Estimates, from a fitted model

Gd2.94Pb0.06Sc5O12 has an ML-estimated room-temperature thermal conductivity that is 0.0379 W/(cm K).